Approximate values from a learned model for real and hypothetical materials (not calculations):

When Bi2Ta3Sr (space group C2/m) is calculated with ML-r²SCAN, the imaginary part of the interband dielectric function at 5 eV is 10.9. We ran ML-r²SCAN on Y3In13Rh8 (space group P21/m) and found that its imaginary part of the interband dielectric function at 5 eV is 8.5. When Al2Ag2MgCa (space group P-3m1) is calculated with ML-r²SCAN, the imaginary part of the interband dielectric function at 5 eV is 3.43. We ran ML-r²SCAN on Y4GaSbN (space group Cmcm) and found that its imaginary part of the interband dielectric function at 5 eV is 7.78. When Ga2CrV5 (space group P-4m2) is calculated with ML-r²SCAN, the imaginary part of the interband dielectric function at 5 eV is 8.6. We ran ML-r²SCAN on ordered Y2Mg2.5Zn0.5Ag3Pd2 (space group Pmm2) and found that its imaginary part of the interband dielectric function at 5 eV is 4.87. We ran ML-r²SCAN on SnFeHf2 (space group P4/mmm) and found that its imaginary part of the interband dielectric function at 5 eV is 11.2. When Be3ZrTh2Sb6 (space group R-3m) is calculated with ML-r2SCAN+rVV10, the imaginary part of the interband dielectric function at 5 eV is 10.9.